Output of a DFT surrogate for possibly hypothetical materials.

| crystal | symmetry | theory | imaginary dielectric function ε2 (interband only) at 5 eV |
|---|---|---|---|
| Zn8Au6Sc | R-3 | ML-DFT-r2SCAN | 4.69 |
| Y2Pd3AgSn4 | P-4m2 | ML-DFT-r2SCAN | 7.06 |